Machine-learning estimates, not calculations

InGaZnO4 (P2/m), complex of Hf in place of one Ga atom and Sc at a Ga site, an ordered alloy / estimated HSE06 / binding energy at E_F = the conduction band's bottom: 0.15 eV
ZnTe (F-43m), Ti migration by the vacancy mechanism, zinc-blende, on Zn's site, paired with a vacancy of Zn, charge -3 / ML-r2SCAN / rate-limiting migration barrier: 1.5 eV
In0.5Ga0.5As, with In and Ga in alternate (001) planes (the real alloy is mostly random), substitutional O on the As sublattice beside O at an As site / ML-estimated HSE06 / binding energy, neutral complex from neutral partners: 0.39 eV
HfZrO4 (Pc), Al_Zr-Be_i complex, an ordered alloy / estimated HSE06 / binding energy of the pair in charge state +2: 0.71 eV
GaN, diffusing Ge interstitials [0], wurtzite / surrogate r2SCAN / activation energy for migration: 1.15 eV
3C-SiC, nearest-neighbour configuration of the Mo-on-Si substitution and N at an interstitial site / ML-HSE06 (remark: shallow levels aren't counted) / position of the +1/0 level above the VBM: 1.54 eV
C, mobile interstitial Ag carrying total charge +1, diamond-cubic / ML-predicted HSE06 / migration enthalpy: 2.77 eV
hafnon (HfSiO4), vacant oxygen site beside selenium replacing an oxygen atom / ML-HSE06 (remark: shallow levels aren't counted) / 0/-2 ionization level above the VBM: 6.07 eV
LiTaO3, Ga interstitial in the +1 charge state, rhombohedral / ML-estimated r2SCAN / migration barrier: 0.94 eV
zinc-blende InP (F-43m), nearest-neighbour configuration of the Cl interstitial and a vacant In site / estimated HSE06 / binding energy of the pair in charge state 0: 1.93 eV
bixbyite In2O3, I_O-Mo_In complex / surrogate HSE06 / pair binding energy (I_O(+1) + Mo_In(+3) → I_O–Mo_In(+4)): -1.19 eV
rutile GeO2, La on Ge's site next to interstitial Li / surrogate HSE06 (remark: shallow levels aren't counted) / transition level above valence band (+1/0): 0.59 eV
rhombohedral LaAlO3, Ga_La-Sn_La pair / estimated HSE06 / binding energy of the complex formed via Ga_La(0) + Sn_La(-1) → Ga_La–Sn_La(-1): 0.34 eV
cubic GaSb, La on Ga's site next to O on Sb's site / ML-estimated HSE06 (remark: shallow levels aren't counted) / thermodynamic +1/0 level above the valence band: 0.35 eV
HfO2 (Pca21), Sr on Hf's site next to interstitial Ni / estimated HSE06 (remark: shallow levels aren't counted) / -2/-3 level relative to the VBM: 5.61 eV
α-quartz SiO2, Lu_Si-P_Si complex / estimated HSE06 / charge-conserving binding energy for Lu_Si(0) + P_Si(+1) → Lu_Si–P_Si(+1): 0.74 eV
β-Si3N4, C substituting for N as a nearest neighbour of one C atom in an interstitial position / ML-predicted HSE06 / association energy for C_N(-1) + C_i(0) → C_N–C_i(-1): 1.42 eV
Y2O3, Ba(i) with charge +2, bixbyite / estimated r2SCAN / migration enthalpy: 1.93 eV
WC-type TaN, Lu substituting N and migrating via a N vacancy / ML-predicted r2SCAN / rate-limiting migration barrier: 5.19 eV
β-Ga2O3, molybdenum substituting for gallium paired with interstitial lithium / ML-estimated HSE06 (remark: shallow levels aren't counted) / +2/+1 level, VBM-referenced: 2.72 eV
alpha-Al2O3 (R-3c), Hf on Al's site next to Mn on Al's site / ML-predicted HSE06 (remark: shallow levels aren't counted) / location of ε(+1/0) above the valence band edge: 2.9 eV
wurtzite AlN, nearest-neighbor pair of Sb substituting for Al and a Re_Al substitution / ML-estimated HSE06 (remark: shallow levels aren't counted) / ε(+1/0) above the valence band maximum: 3.55 eV
Si (Fd-3m), Fe migration by the vacancy mechanism, diamond-cubic, on Si's site, paired with a vacancy of Si, charge -2 / ML-r2SCAN / diffusion barrier: 1.51 eV
SnO2 (P42/mnm), Cr(i) [+2], rutile / ML-estimated HSE06 / migration barrier: 0.9 eV